Estimated by a model fitted to DFT

formula; theory; remark; result
Tl(0001) on an anti-CdI2-structured Nb2C(01−12) substrate; ML-predicted r2SCAN+rVV10; this method has passed no lab check, and failed one on pairs that react; ideal work of separation (W_sep) 1.92 J/m^2
V(110) on a scheelite-structured CaMoO4(001) substrate; ML-predicted r2SCAN+rVV10; this method failed a lab check: a work of adhesion's change between two substrates; ideal work of separation (W_sep) 2.57 J/m^2
tetragonal Zr2Ni(101) on an orthorhombic AlInN2(110) [wurtzite (10-10)] substrate; ML-predicted r2SCAN+rVV10; this method failed a lab check: work of separation; separation work 2.9 J/m^2
rhombohedral Ni3C(01-12) on a tetragonal Fe2B(101) substrate; ML-predicted r2SCAN+rVV10; -; separation work 4.07 J/m^2
Cd(0001) on KCl(001) (rock salt structure); ML-predicted r2SCAN+rVV10; this method failed a lab check: a work of adhesion's change between two substrates; ideal work of separation (W_sep) 0.28 J/m^2
orthorhombic VB(111) on a rhombohedral MoB2(10-11) substrate; ML-predicted r2SCAN+rVV10; -; separation work 4.99 J/m^2
hexagonal Zr(10-11) on a perovskite PrScO3(001) substrate; ML-predicted r2SCAN+rVV10; this method failed a lab check: work of separation; separation work 2.24 J/m^2
cubic TbHg(110) on an orthorhombic LaAsTe(001) substrate; ML-predicted r2SCAN+rVV10; this method failed a lab check: work of separation; separation work 1.43 J/m^2